Machine-learning estimates for materials that may not exist (not first-principles results)

germanium carbide [#160] by ML-DFT (r2SCAN) -> hole effective mass m_h* 0.8 m0
CdPtIn [Pnma], (100) surface by ML-DFT (r2SCAN) -> surface energy σ 0.9 J/m^2
WLaO₅ [#2] by ML-DFT (r2SCAN) -> lattice contribution to the thermal conductivity at room temperature (directional average, single isotope per element, r2SCAN + BTE) 2.0 W/(m·K)
Rh(111) on In2O3(11−20) (corundum structure) by ML-r²SCAN+rVV10 with HSE06 band edges -> n-SBH -0.2 eV